These calculated values have been blurred a little, so none is exact.

Evaluating the upper-bound estimate of the three-dimensional migration energy barrier for Pt diffusing interstitially in ordered Hf0.5Zr0.5O2 (Pc, ordered ferroelectric, net charge 0) with approximate r2SCAN gives 1.48 eV.
Q: What is the approximate r2SCAN upper bound on the migration barrier in the (0 0 1) plane for H diffusing interstitially in aluminum oxide (C2/m, θ-phase, singly negative)? A: 1.5 eV.
Entry for Br migration by the interstitial mechanism in LiTaO3 (R3c, rhombohedral, charge +1): approximate r2SCAN upper-bound estimate of the three-dimensional migration energy barrier = 1.7 eV.
With exchange and correlation described by approximate r2SCAN, the upper bound on the migration barrier in the (0 1 0) plane for N diffusing interstitially in ordered Hf0.5Zr0.5O2 (Pc, ordered ferroelectric, triply negative) is about 1.1 eV.
We consider vacancy-assisted diffusion of substitutional Cl on O sites in beryllia (P63mc, wurtzite, triply positive) (remark: The guest and the vacancy have formal charges of one sign, so they may repel, and be kept together only by the definition), for which the approximate r2SCAN upper-bound estimate of the three-dimensional migration energy barrier is 2.38 eV.
If you need the upper-bound estimate of the three-dimensional migration energy barrier for Br diffusing interstitially in stannous oxide (P4/nmm, tetragonal, singly negative) (remark: The lowest form's or the saddle's largest moves, in the smaller cell and then in HSE06, add up to over 0.8 Å, so HSE06's value is less sure), approximate r2SCAN gives 1.62 eV.
Within approximate r2SCAN, the upper bound on the migration barrier in the (1 0 -1) plane for vacancy-assisted diffusion of substitutional Ga on Ti sites in titania (I41/amd, anatase, net charge -5) (remark: The guest and the vacancy have formal charges of one sign, so they may repel, and be kept together only by the definition) comes to about 1.76 eV.
We consider Mn migration by the vacancy mechanism in TiSi2 (Fddd, C54, on Ti's site, paired with a vacancy of Ti), for which the approximate r2SCAN upper-bound estimate of the three-dimensional migration energy barrier is 3.83 eV.
For a system consisting of Cr migration by the vacancy mechanism in TaN (P-6m2, WC-type, on Ta's site, paired with a vacancy of Ta), the approximate r2SCAN upper-bound estimate of the three-dimensional migration energy barrier is 4.5 eV.
Applied to Ru migration by the interstitial mechanism in Al2O3 (C2/m, θ-phase, charge +1, unpaired electrons: 1), approximate r2SCAN gives the upper bound on the migration barrier in the (2 0 -1) plane as about 2.3 eV.
For reference, the approximate r2SCAN upper-bound estimate of the three-dimensional migration energy barrier for Ga diffusing interstitially in germania (P42/mnm, rutile, triply positive) is about 2.51 eV.
Next is Al diffusing interstitially in zirconium dioxide (P21/c, monoclinic, triply positive), where approximate r2SCAN puts the upper-bound estimate of the three-dimensional migration energy barrier at about 2.7 eV.
Question: For vacancy-assisted diffusion of substitutional Cl on O sites in aluminum oxide (C2/m, θ-phase, triply positive), what is the upper-bound estimate of the three-dimensional migration energy barrier in approximate r2SCAN? Answer: about 4.0 eV.
Result for Zr diffusing interstitially in hafnium orthosilicate (I41/amd, zircon-type, doubly positive), approximate r2SCAN level, upper-bound estimate of the three-dimensional migration energy barrier: about 2.3 eV.
What does approximate r2SCAN give for the upper-bound estimate of the three-dimensional migration energy barrier of Pd diffusing interstitially in silicon carbide (P63mc, 4H, net charge 0)? 1.73 eV.
In the case of Pd diffusing interstitially in zinc(II) oxide (P63mc, wurtzite, singly positive, unpaired electrons: 1), the upper-bound estimate of the three-dimensional migration energy barrier from approximate r2SCAN is about 0.85 eV.
Within the approximate r2SCAN approximation, the upper bound on the migration barrier in the (0 0 1) plane for B migration by the interstitial mechanism in NiSi (Pnma, orthorhombic) takes the value 1.36 eV.
